ML-r2SCAN predicts that the interface between calcium and cadmium telluride (001) has an interface energy of -3.67 J/m².
ML-r2SCAN predicts that ErAu2 on 3C-SiC(110) has an interface energy of 2.24 J/m².
ML-r2SCAN gives the interface between Sn$_4$As$_3$ and O-terminated diamond(001) an interface energy of -1.59 J/m².
ML-r2SCAN predicts that the interface between Pt$_7$Cu and InGaP$_2$(001) has an interface energy of -0.58 J/m².
ML-r2SCAN gives the interface between MnCoSi and β-Ga$_2$O$_3$(001) an interface energy of 2.85 J/m².
ML-r2SCAN predicts that MnSi on H-terminated diamond(111) has an interface energy of 1.67 J/m².
ML-r2SCAN predicts that the interface between TiAl$_2$ and indium arsenide (110) has an interface energy of 0.95 J/m².
ML-r2SCAN gives the interface between Ta$_2$Ni and silicon(111), with segregated Y an interface energy of -0.06 J/m².
ML-r2SCAN gives V3Ge on 3C-SiC(110) an interface energy of 2.04 J/m².
ML-r2SCAN predicts that the interface between Sc$_5$Sn$_3$ and zinc sulfide (001) has an interface energy of -1.03 J/m².
ML-r2SCAN gives Pd on 6H-SiC(000-1) an interface energy of -0.65 J/m².
ML-r2SCAN predicts that the interface between NbNi$_3$ and β-Ga$_2$O$_3$(001) has an interface energy of 1.27 J/m².